These calculated values have been blurred a little, so none is exact.

With approximate r²SCAN (VASP, relaxed, k points: 4), the change in electron Schottky barrier height for the P-doped a-Ti0.50Si0.50/Si contact (sample 7, dopant on Si site 1 in the film, coordination 3 Ti + 2 Si) is -0.15 eV.
Estimated electron Schottky barrier for PtCoO2(11-20) on Ca2Ge(100) (remark: this method failed a lab check: a barrier's change between two metals on one substrate) (approximate r²SCAN+rVV10 with HSE06 band edges): about 0.47 eV.
Estimated association energy (neutral defects, energy released on pairing) for the C_{i}–C_{i} center in cubic diamond (carbon) (approximate hybrid DFT (HSE06)): about 6.7 eV.
In approximate DFT (r2SCAN), the shift in band alignment of Al0.5Ga0.5As with respect to GaAs associated with Cl_i at the Al0.5Ga0.5As/GaAs(001) heterointerface (1.56×10¹⁴ atoms/cm²) is 0.08 eV.
Q: What is the approximate hybrid DFT (HSE06) acceptor level (0/-1) above E_v for the Ga_{Si}–Al_{Si} center in diamond cubic silicon (Fd-3m, cubic)? A: 0.54 eV.
For reference, the approximate r²SCAN with HSE06 band edges electron Schottky barrier for NiGe on SiGe(110) is about 0.7 eV.
In approximate hybrid DFT (HSE06), the association energy (E_F at midgap, energy released on pairing) associated with the Vac_{S}–Cl_{S} center in 2H-molybdenum disulphide is about 0.6 eV.
The approximate r²SCAN+rVV10 with HSE06 band edges result for the valence band offset E_v(La4O4Se3) − E_v(BaAl2Te4) of a La4O4Se3(010)/BaAl2Te4(100) heterostructure is about -0.2 eV.
With approximate hybrid DFT (HSE06), the association energy (neutral defects, energy released on pairing) for interstitial H next to interstitial H in alpha-quartz SiO2 (P3221) is 3.76 eV.
Question: For Zn_{i} migration in bulk 2H-molybdenum disulphide (neutral charge state), what is the 2D migration barrier in the (0 0 1) plane in approximate DFT (r2SCAN)? Answer: 1.2 eV.
